Estimated by a model fitted to DFT

ML-estimated r2SCAN+rVV10 run on interface between Fe (110) and In2O3 (01−12) (corundum type) (remark: this method failed a lab check: a work of adhesion's change between two substrates) finished: reversible work per unit area to separate the interface into two free surfaces = 2.5 J/m²